La4AsCl4 in C2/m; ML-r2SCAN+rVV10; characteristic Debye temperature Θ: 217 K
C10H8CdCl2F2B2 in P2_1/c; ML-r2SCAN+rVV10; characteristic Debye temperature Θ: 253 K
Na4Be3O5 in C2/c; ML-DFT (r2SCAN); characteristic Debye temperature Θ: 611 K
Hf2YNi4As4 in Pm; ML-DFT (r2SCAN); characteristic Debye temperature Θ: 353 K
NbB2Si6 in C222; ML-DFT (r2SCAN); characteristic Debye temperature Θ: 838 K
Hf7Ti2B11SbP8 in I4/mmm; ML-DFT (r2SCAN); characteristic Debye temperature Θ: 494 K
Zr2TaPaGe2 in Immm; ML-DFT (r2SCAN); characteristic Debye temperature Θ: 309 K
Zr16Zn2Ni3Pd5 in Pmma; ML-DFT (r2SCAN); characteristic Debye temperature Θ: 296 K